Surrogate-model predictions

At the estimated HSE06 level, Fe at an interstitial site next to one K atom in place of a host Hf atom in monoclinic HfO2 (space group P21/c) (remark: shallow levels aren't counted) shows a +3/+2 level, VBM-referenced of 0.58 eV.